| Crystal | Symmetry | System | Theory | Remark | Result |
|---|---|---|---|---|---|
| LaPt2Sb2 | P2_1/m, no. 11 | (101)-oriented surface | ML-r2SCAN+rVV10 | - | surface energy 1.04 J/m^2 |
| PbTixGe1−xO3 (x = 0.25)/BaxSr1−xTiO3 (x = 0.5) heterostructure, strained to CaTiO3 (001) | - | - | an ML model of a dielectric-dependent hybrid with spin–orbit coupling | this method failed a lab check | ΔEc (second layer relative to the first layer) -0.15 eV |
| Ca2Ta15O32 | R-3 | - | ML-r2SCAN, from the Fermi surface | - | ⟨ωp⟩ 0.53 eV |
| In2Cr3O12 | Ia-3d, no. 230 | (211)-oriented surface | ML-r2SCAN meta-GGA | - | VBM depth below vacuum 8.02 eV |
| BaZr3O7 | P2_1/m, no. 11 | (001)-oriented surface, from the bulk band edges | ML-r2SCAN meta-GGA | - | VBM depth below vacuum 6.07 eV |
| Ag2InSbO6 | Fmmm, no. 69 | - | ML-r2SCAN+rVV10 | - | electron effective mass 2.11 mₑ |
| Na2CeTe3O12 | R-3m, no. 166 | - | ML-r2SCAN meta-GGA | - | estimated band-gap energy 2.15 eV |
| CdS0.875Te0.125/In0.5Al0.5Sb on AlP(110) | - | - | ML-HSE06 with spin–orbit coupling | this method failed a lab check | ΔEv (first layer relative to the second layer) -1.86 eV |